A fitted model's guesses.

With ML-r2SCAN+rVV10 with HSE06 band edges, we obtain for a Cd(10-10) contact to single-layer PtSe2 (remark: this method failed a lab check) a Schottky barrier to the conduction band of 0.68 eV.
With ML-r2SCAN+rVV10 with HSE06 band edges, we obtain for monolayer α-In2Se3 (tetrahedral In down) on graphite (remark: this method failed a lab check) a Schottky barrier to the conduction band of 0.54 eV.
Calculations on monolayer WSSe (S side down) on Pd(111) with ML-r2SCAN+rVV10 with HSE06 band edges (remark: this method failed a lab check) yield a Schottky barrier to the conduction band of 0.90 eV.
Calculations on monolayer BiOI on graphite with ML-r2SCAN+rVV10 with HSE06 band edges (remark: this method failed a lab check) yield a Schottky barrier to the conduction band of -0.15 eV.